A machine-learned model estimated all of the following values to approximate the stated functional; they are not calculations or measurements. Some random noise has been added.

The predicted relaxed separation work (lower of the values for leaving the impurity on the film or on the substrate) for MnP-type PtSi(111) covered first with H at 12.0 atoms per nm² and then with Bi(0001) (remark: not checked against measurements), using ML-predicted DFT (r2SCAN), is about 0.3 J m-2.
For a system consisting of Ta at an interstitial site bound to a vacant site bordered by three Se in substitutional positions in silicon (Si) (remark: all defects neutral), the ML-predicted hybrid DFT (HSE06) interstitial-to-cluster binding energy is about 1.51 eV.
According to ML-predicted hybrid DFT (HSE06), the pair binding energy for neutral pair from neutral constituents (positive if bound) for a Nb_i-Y_La pair in rhombohedral perovskite LAO equals about 2.4 eV.
For Mn on Ge's site next to interstitial Zr in diamond-cubic Ge (Fd-3m), we find the ML-predicted hybrid DFT (HSE06) pairing energy (> 0 is attractive) for neutral defects to be 2.3 eV.
The entry for Be at a site normally held by Si at the buried interface of ErGa₂ (relaxed from COD 1525485)-covered SiGe(001) (remark: an idealized interface) records the ML-predicted DFT (r2SCAN) segregation energy (best interface site versus semiconductor bulk, negative values favour pile-up) as -1.7 eV.
We consider a niobium-on-scandium substitution adjacent to carbon at an interstitial site in cubic scandium(III) oxide (#206), for which the ML-predicted hybrid DFT (HSE06) binding energy (positive if they attract) (between neutral defects) is 3.7 eV.
With ML-predicted DFT (r2SCAN), the relaxed separation energy per unit area for Mo(110) on C-ended ζ-Fe2N-type W₂C(110) with 3.8e14 atoms/cm² of O between them (remark: not checked against measurements) is 2.26 J m-2.
According to ML-predicted DFT (r2SCAN), the relaxed work of separation for the interface between Ir(111) and HfO₂(110) (polar orthorhombic hafnia type) containing an amount of H equivalent to 0.18 ML (remark: not checked against measurements) equals 1.01 J m-2.
Within the ML-predicted r²SCAN+rVV10 approximation, the work of separation (relaxed, with the impurity staying on whichever surface gives the lower energy) for Ti-ended Mn5Si3-type Ti₅Si₃(0001) coated with Cr(110), with 1.2e15 S atoms per square centimetre at the boundary (remark: this method has passed no lab check, and failed one on pairs that react) takes the value 2.2 J m-2.
